Estimated by a model fitted to DFT

P63/mmc Sr(0001) on P63/mmc Cr2AlC(10-10) was studied in ML-estimated r2SCAN+rVV10, where its ideal work of separation (W_sep) equals 1.58 J/m^2.
the Ru(101̄0) (P6₃/mmc)/Ti₂Se(110) (Pnnm) interface was studied in ML-estimated r2SCAN+rVV10, where its ideal work of separation (W_sep) equals 4.71 J/m^2.
Pnma Cs2S(100) on P-31m PbSb2O6(10-12) was studied in ML-estimated r2SCAN+rVV10, where its ideal work of separation (W_sep) equals 1.08 J/m^2.
Pm-3m PrCd(111) on Fm-3m Co2FeAl(100) was studied in ML-estimated r2SCAN+rVV10, where its ideal work of separation (W_sep) equals 3.18 J/m^2.
Within ML-estimated r2SCAN+rVV10, La(001) on Mo-ended MoB2(0001) (rhombohedral MoB2 structure) (remark: this method has passed no lab check, and failed one on pairs that react) is found to have a separation work of 2.76 J/m^2.
Within ML-estimated r2SCAN+rVV10, the PtAl(110) (P2₁3)/V₂C(010) (Pbcn) interface is found to have an ideal work of separation (W_sep) of 3.73 J/m^2.
Pmmn Cu3Al(001) on Cmcm VB(111) was studied in ML-estimated r2SCAN+rVV10, where its ideal work of separation (W_sep) equals 3.72 J/m^2.
the ScGe₂(010) (Cmcm)/ScS(100) (Fm3̄m) interface was studied in ML-estimated r2SCAN+rVV10, where its ideal work of separation (W_sep) equals 2.21 J/m^2.
the CrB(111) (Cmcm)/RhTe(101̄1) (P6₃/mmc) interface was studied in ML-estimated r2SCAN+rVV10, where its ideal work of separation (W_sep) equals 2.63 J/m^2.
Within ML-estimated r2SCAN+rVV10, Fd-3m PrPt2(111) on Fm-3m Li2Te(111) (remark: this method failed a lab check: work of separation) is found to have an ideal work of separation (W_sep) of 1.08 J/m^2.
Within ML-estimated r2SCAN+rVV10, the Ru(101̄1) (P6₃/mmc)/LaCuOS(101) (P4/nmm) interface (remark: this method failed a lab check: work of separation) is found to have an ideal work of separation (W_sep) of 2.09 J/m^2.
Within ML-estimated r2SCAN+rVV10, the Pd(111) (Fm3̄m)/CdTe(111)B (F4̄3m) interface (remark: this method failed a lab check: work of separation) is found to have an ideal work of separation (W_sep) of 1.85 J/m^2.